A fitted model's guesses for known or invented materials:

Crystal & Space group & Case & Functional & Ionization potential [eV] \\
\hline
AlKTe2 & I4/mcm & (110) surface plane & ML-r²SCAN & 3.43 \\
RbCOF3 & P21/c & (010) surface & ML-r2SCAN+rVV10 & 7.71 \\
ZrAgCsSe3 & P2_1/m & (10-1) surface plane & ML-r2SCAN+rVV10 & 2.31 \\
Nb2Bi2CaO9 & I4/mmm & (105) surface plane & ML-r²SCAN & 6.58 \\